Machine-learning estimates, not calculations

With surrogate r2SCAN+rVV10, we obtain for R-3m LiPb(10-11) on Pm-3n Mo3Si(110) a work of separation of 2.61 J/m².